Estimated by a model fitted to DFT

At the surrogate r²SCAN+rVV10 level, TiSb₂(101) [I4/mcm] covered by TaTe₄(110) [P4/mcc] shows a work of separation of 0.92 J/m².
At the surrogate r²SCAN+rVV10 level, GeSe(001) [Pnma] covered by ThTe(110) [Pm3̄m] (remark: this method failed a lab check: work of separation) shows a work of separation of 1.25 J/m².
According to surrogate r²SCAN+rVV10, PrN(100) [Fm3̄m] covered by AgCl(100) [Fm3̄m] has a work of separation of 0.76 J/m².
According to surrogate r²SCAN+rVV10, R-3m AgScO2(01-12) on Pm-3m KZnF3(100) has a work of separation of 0.98 J/m².
At the surrogate r²SCAN+rVV10 level, Na₂Se(110) [Fm3̄m] covered by LaLuO₃(100) [Pnma] shows a work of separation of 0.83 J/m².
According to surrogate r²SCAN+rVV10, Cmcm ZrTe5(010) on R-3m Bi(0001) has a work of separation of 0.31 J/m².
At the surrogate r²SCAN+rVV10 level, F-43m TmNiSb(110) on Pnma GeS(100) shows a work of separation of 1.14 J/m².
According to surrogate r²SCAN+rVV10, Co₂MnSn(100) [Fm3̄m] covered by TiC(100) [Fm3̄m] has a work of separation of 4.75 J/m².
At the surrogate r²SCAN+rVV10 level, HfTe₅(010) [Cmcm] covered by Cd(0001) [P6₃/mmc] shows a work of separation of 0.37 J/m².
According to surrogate r²SCAN+rVV10, Ti₅Te₄(110) [I4/m] covered by Pt(110) [Fm3̄m] has a work of separation of 2.63 J/m².
According to surrogate r²SCAN+rVV10, Na₃OCl(110) [Pm3̄m] covered by K₂S₃(110) [Cmc2₁] has a work of separation of 0.4 J/m².
At the surrogate r²SCAN+rVV10 level, KF(100) [Fm3̄m] covered by LaRh₂(110) [Fd3̄m] (remark: this method failed a lab check: work of separation) shows a work of separation of 0.57 J/m².
At the surrogate r²SCAN+rVV10 level, Hf₃Ge₂(100) [P4/mbm] covered by Ir(111) [Fm3̄m] shows a work of separation of 4.77 J/m².
At the surrogate r²SCAN+rVV10 level, Ca₂Si(001) [Pnma] covered by RbHoS₂(112̄0) [R3̄m] shows a work of separation of 0.9 J/m².
According to surrogate r²SCAN+rVV10, Fm-3m Au(110) on I-4 Ni3P(100) has a work of separation of 2.55 J/m².
At the surrogate r²SCAN+rVV10 level, Sn(100)/MgWO₄(010) (remark: this method failed a lab check: a work of adhesion's change between two substrates) shows a work of separation of 0.37 J/m².
At the surrogate r²SCAN+rVV10 level, P63/mmc Zn(0001) on P-3m1 Ge2Sb2Te5(0001) (remark: this method failed a lab check: work of separation) shows a work of separation of 0.5 J/m².
At the surrogate r²SCAN+rVV10 level, AgScO₂(011̄2) [R3̄m] covered by Ag₂BaSnSe₄(001) [I222] shows a work of separation of 0.46 J/m².
According to surrogate r²SCAN+rVV10, Sc₂O₂S(0001) [P6₃/mmc] covered by Sn(110) [I4₁/amd] (remark: this method failed a lab check: work of separation) has a work of separation of 0.35 J/m².
According to surrogate r²SCAN+rVV10, ThN(100) [Fm3̄m] covered by Nb₃Si₂(111) [P4/mbm] has a work of separation of 2.22 J/m².
At the surrogate r²SCAN+rVV10 level, MgAs₄(100) [P4₁2₁2] covered by HoS(100) [Fm3̄m] (remark: this method failed a lab check: work of separation) shows a work of separation of 1.03 J/m².
According to surrogate r²SCAN+rVV10, Ir(111) [Fm3̄m] covered by CuAu₃(111) [Pm3̄m] has a work of separation of 3.31 J/m².
At the surrogate r²SCAN+rVV10 level, Pr₂O₂Te(103) [I4/mmm] covered by CsAu(110) [Pm3̄m] shows a work of separation of 0.53 J/m².
According to surrogate r²SCAN+rVV10, PrMg(110) [Pm3̄m] covered by NbAs(103) [I4₁md] has a work of separation of 2.26 J/m².
According to surrogate r²SCAN+rVV10, P63/mmc Ti(10-10) on Pnnm CrB4(101) has a work of separation of 4.91 J/m².
At the surrogate r²SCAN+rVV10 level, P4/nmm LaOBr(001) on P4mm BaTiO3(110) shows a work of separation of 0.37 J/m².
According to surrogate r²SCAN+rVV10, PtAl(100) [P2₁3] covered by ThN(100) [Fm3̄m] has a work of separation of 2.41 J/m².
According to surrogate r²SCAN+rVV10, BaAgP(112̄0) [P6₃/mmc] covered by NdZn(111) [Pm3̄m] (remark: this method failed a lab check: work of separation) has a work of separation of 1.64 J/m².
At the surrogate r²SCAN+rVV10 level, TbTe(100) [Fm3̄m] covered by HgIn(101̄4) [R3̄m] shows a work of separation of 1.01 J/m².
According to surrogate r²SCAN+rVV10, Bi₂GeO₅(110) [Cmc2₁] covered by BeO(101̄0) [P6₃mc] has a work of separation of 1.2 J/m².
According to surrogate r²SCAN+rVV10, I4/mmm Y2BiO2(101) on P63/mmc Zr2InN(0001) has a work of separation of 2.33 J/m².
At the surrogate r²SCAN+rVV10 level, Ni₂Si(001) [Pnma] covered by MoC(112̄0) [P6̄m2] shows a work of separation of 4.83 J/m².